N3S4O2F in I41/a, No. 88 by ML-r²SCAN+rVV10 -> mh* 5.5 m_e
Mg4Te3O in R3m, (11-20) surface by ML-r²SCAN+rVV10 -> ionization potential 5.58 eV
Pt(001)/Na2O(111) (antifluorite type) stack by ML-r²SCAN+rVV10 with HSE06 band edges -> n-type Schottky barrier 2.57 eV
Y6C2NS3 in C2/m, No. 12, (021) facet by ML-DFT (r2SCAN) -> electron work function 2.75 eV
TiMoO4F2 in P1 by ML-r²SCAN+U+rVV10 -> effective mass of electrons 1.41 m_e
RbF(100) [Fm-3m]/ZrO2(001) [P42/nmc] by ML-r²SCAN+rVV10 (remark: this method failed a lab check) -> work of separation W_sep 0.44 J/m²
Pb(111)/ThO2(110) (fluorite type) stack by ML-r²SCAN+rVV10 with HSE06 band edges -> n-type Schottky barrier 3.09 eV
amorphous Si64La31Co5 oxide by ML-r²SCAN+rVV10 (remark: a learned potential made the glass) -> mass density 3.91 g/cm3
Sr2RhAs2 in C2/m, No. 12, (40-1) facet by ML-r²SCAN+rVV10 -> surface energy per unit area 0.81 J/m²
Pt2Ga3 on Ga2AsP(001) by ML-r²SCAN with HSE06 band edges (remark: this method failed a lab check) -> n-type Schottky barrier 1.20 eV
MgTiN2 in R-3m, No. 166 by ML-r²SCANh -> high-frequency relative permittivity 8.9
Zn2Fe2OTe3 in P-4m2, No. 115 by ML-hybrid DFT (HSE06) -> high-frequency relative permittivity 7.93
2L-HfZrS6 by ML-r²SCAN+rVV10 (remark: this method failed a lab check) -> ideal work of separation 0.325 J/m²
VN on N-terminated diamond(001) by ML-DFT (r2SCAN) -> interface energy E_int 2.28 J/m²
niobium dioxyfluoride in C2/c, No. 15 by ML-r²SCAN+U (remark: without LO-TO splitting) -> highest Γ-point phonon frequency 969 cm^-1
Ti2GaC(0001) [P63/mmc]/C(100) [Fd-3m] Schottky contact by ML-r²SCAN+rVV10 with HSE06 band edges (remark: this method failed a lab check) -> n-type Schottky barrier 4.22 eV
Na5Pr4Ge4O16Br in P21/c, No. 14 by ML-r²SCAN, quasi-harmonic to first order -> αV/3 at 300 K (r2SCAN) 13.3 10⁻⁶/K
Nb(110) [Im-3m]/ScY3N4(010) [Cm] [wurtzite (11-20)] Schottky contact by ML-r²SCAN+rVV10 with HSE06 band edges (remark: this method failed a lab check) -> n-type Schottky barrier 0.18 eV
BaCr on amorphous SiO2 by ML-DFT (r2SCAN) (remark: a learned potential made the glass) -> ideal work of separation with unrelaxed surfaces 2.50 J/m²
CaMnPH in P4/nmm, No. 129 by ML-DFT (r2SCAN) -> enthalpy of formation -0.87 eV atom⁻¹
AgNi3O2F6 in P2/m, No. 10 by ML-r²SCAN+U -> enthalpy of formation -1.60 eV atom⁻¹
orthorhombic Naples yellow in Ima2, No. 46 by ML-r²SCAN, quasi-harmonic to first order -> αV/3 at 300 K (r2SCAN) 5.0 10⁻⁶/K
ordered W0.5Mo0.5Se2 in Cmm2, No. 35, substitutional Ni on the W site by ML-r²SCAN+rVV10 with HSE06 band edges (remark: further charges may be stable) -> E(0/1-) - E_VBM 0.64 eV
Ba2TaN3 in C2/c, No. 15, (010) facet by ML-DFT (r2SCAN) -> surface energy per unit area 0.63 J/m²